Estimates for ideal, clean interfaces

ML-predicted r²SCAN+rVV10 predicts that P4/mmm FePt(101) on R-3m NaInSe2(11-20) (remark: this method failed a lab check: work of separation) has a work of separation of 1.41 J m⁻². ML-predicted r²SCAN+rVV10 gives Pm-3m ErMg(100) on Fd-3m Ge(100) (remark: this method failed a lab check: work of separation) a work of separation of 2.72 J m⁻². ML-predicted r²SCAN+rVV10 predicts that Ima2 Ca₂Ga₂O₅ (010) with a C2/c Nb₂O₅ (100) overlayer has a work of separation of 1.28 J m⁻². ML-predicted r²SCAN+rVV10 gives Cmcm HfGe2(001) on Cmcm NiB(110) a work of separation of 2.89 J m⁻². ML-predicted r²SCAN+rVV10 gives Pnma BaBr2(100) on Fm-3m NaH(100) a work of separation of 0.2 J m⁻². ML-predicted r²SCAN+rVV10 gives P3̄m1 CaMg₂Sb₂ (0001) with a R3̄c TeO₃ (0001) overlayer a work of separation of 3.21 J m⁻². ML-predicted r²SCAN+rVV10 gives Cmc2₁ Si₂N₂O (110) with a Fm3̄m Rb₂SnCl₆ (100) overlayer a work of separation of 0.65 J m⁻². ML-predicted r²SCAN+rVV10 predicts that I4/m Zr₅Te₄ (100) with a Pm3̄m PrMg (110) overlayer has a work of separation of 1.17 J m⁻². ML-predicted r²SCAN+rVV10 predicts that P21/m NbSe3(001) on Pm-3m LaPb3(110) has a work of separation of 1.23 J m⁻². ML-predicted r²SCAN+rVV10 predicts that P4₁2₁2 SiO₂ (001) with a P3̄m1 TiSe₂ (0001) overlayer (remark: this method failed a lab check: work of separation) has a work of separation of 0.28 J m⁻². ML-predicted r²SCAN+rVV10 gives Fm-3m Ni(111) on Pnma IrGe(001) a work of separation of 3.42 J m⁻². ML-predicted r²SCAN+rVV10 predicts that P3̄m1 ThCu₂P₂ (101̄1) with a P3̄m1 Ag₂F (011̄1) overlayer (remark: this method failed a lab check: work of separation) has a work of separation of 1.43 J m⁻². ML-predicted r²SCAN+rVV10 gives Pm-3m HfIr3(100) on I4/mmm OsAl2(001) (remark: this method failed a lab check: work of separation) a work of separation of 5.04 J m⁻². ML-predicted r²SCAN+rVV10 predicts that R-3m NaLuS2(10-14) on P4/nmm LaCuOSe(102) has a work of separation of 1.04 J m⁻². ML-predicted r²SCAN+rVV10 gives Fd3̄m Ge (100) with an I4/mmm In (001) overlayer (remark: this method failed a lab check: work of separation) a work of separation of 1.36 J m⁻². ML-predicted r²SCAN+rVV10 gives I4/mcm TiSb2(101) on Cmc21 Bi2SiO5(100) (remark: this method failed a lab check: work of separation) a work of separation of 1.68 J m⁻². ML-predicted r²SCAN+rVV10 gives P6₃/mmc WSe₂ (0001) with a P3̄m1 HfS₂ (0001) overlayer a work of separation of 0.28 J m⁻². ML-predicted r²SCAN+rVV10 gives I4̄ ZnIn₂Se₄ (100) with a P4/nmm ThOTe (001) overlayer a work of separation of 0.23 J m⁻². ML-predicted r²SCAN+rVV10 predicts that R3̄m B (011̄2) with a Pm3̄m TiRe (100) overlayer (remark: this method failed a lab check: work of separation) has a work of separation of 5.43 J m⁻². ML-predicted r²SCAN+rVV10 predicts that Pmc2₁ InGaN₂ (010) [wurtzite (10-10)] with an Ibam SiS₂ (010) overlayer has a work of separation of 0.39 J m⁻². ML-predicted r²SCAN+rVV10 predicts that Pnma Nb2C(100) on P42/mnm NiF2(110) (remark: this method failed a lab check: work of separation) has a work of separation of 1.59 J m⁻². ML-predicted r²SCAN+rVV10 predicts that I4₁/a HfGeO₄ (001) with a P4₁32 Mo₃Al₂C (100) overlayer (remark: this method failed a lab check: work of separation) has a work of separation of 2.12 J m⁻². ML-predicted r²SCAN+rVV10 gives Fm-3m Au(111) on Fd-3m Bi2Sn2O7(110) (remark: this method failed a lab check: work of separation) a work of separation of 0.59 J m⁻². ML-predicted r²SCAN+rVV10 gives I4/mmm Bi₂O₂Se (101) with a Cmcm YGe (010) overlayer (remark: this method failed a lab check: work of separation) a work of separation of 1.33 J m⁻². ML-predicted r²SCAN+rVV10 gives Pnnm NiSb2(110) on P63/mmc Be(0001) a work of separation of 2.12 J m⁻². ML-predicted r²SCAN+rVV10 gives P6₃/mmc Ti₂GaN (0001) with a P4₂/mnm MoO₂ (001) overlayer a work of separation of 4.36 J m⁻². ML-predicted r²SCAN+rVV10 predicts that C2/m Sr₂Ru₃O₁₀ (100) with a P6₃/mcm Y₅Ge₃ (101̄0) overlayer has a work of separation of 4.76 J m⁻². ML-predicted r²SCAN+rVV10 gives Cmcm HfGe2(021) on Cmcm Pd3S(001) a work of separation of 2.74 J m⁻². ML-predicted r²SCAN+rVV10 gives Fm3̄m Rh (100) with an I4/mmm Pt₂Si (100) overlayer a work of separation of 3.91 J m⁻². ML-predicted r²SCAN+rVV10 gives Pm-3m NdZn(100) on Pm-3m CsPbCl3(100) (remark: this method failed a lab check: work of separation) a work of separation of 1.61 J m⁻². ML-predicted r²SCAN+rVV10 predicts that I4/mcm CoSn₂ (100) with a P2₁/c Co₂Al₉ (101) overlayer has a work of separation of 2.31 J m⁻². ML-predicted r²SCAN+rVV10 predicts that R3m InSe (0001) with a P4̄m2 AlInP₂ (100) [zincblende (110)] overlayer has a work of separation of 0.21 J m⁻².